Calculated results with some random noise added

crystal, space group, system, theory, remark, result
baddeleyite-type HfO₂, -, Nb_Hf-C_O, approximate DFT-HSE06, -, transition level above valence band (+4/+3) 1.62 eV
α-Al₂O₃, -, Si_Al-Ge_Al, approximate DFT-HSE06, -, binding energy (positive if they attract) (Ge_Al(-1) + Si_Al(+1) → Ge_Al–Si_Al(0)) 0.77 eV
w-AlN, -, Be_Al-Be_Al, approximate DFT-HSE06, -, binding energy (positive if they attract) (Be_Al(-1) + Be_Al(0) → Be_Al–Be_Al(-1)) 0.38 eV
alpha-quartz SiO2, P3221, Mg on Si's site next to interstitial H, approximate DFT-HSE06, Mg_Si–H_i(-3) is lower with its parts further apart; the host may rearrange around Mg_Si–H_i(-3); Mg_Si–H_i(-3) may not be converged, binding energy (positive if they attract) (Mg_Si(-2) + H_i(-1) → Mg_Si–H_i(-3)) -1.39 eV
monoclinic ZrO₂, No. 14, V_O-Y_Zr, approximate DFT-HSE06, at or just beyond a band edge in HSE06, transition level below conduction band (-1/-2) 0.28 eV
4H-SiC, -, V_C-Cl_C, approximate DFT-HSE06, Cl_C–v_C(+5) may not be converged, binding energy (positive if they attract) (Fermi level at the valence band's top) -2.23 eV
monoclinic Ga₂O₃, -, Ti_Ga-F_O, approximate DFT-HSE06, -, binding energy (positive if they attract) (F_O(+1) + Ti_Ga(0) → F_O–Ti_Ga(+1)) 0.35 eV
zinc-blende SiGe, -, "Oᵢ-Fᵢ, chemically ordered alloy", approximate DFT-HSE06, F_i(+1) can rearrange into a lower defect; F_i can rearrange into a lower defect, binding energy (positive if they attract) (F_i(+1) + O_i(0) → F_i–O_i(+1)) 0.59 eV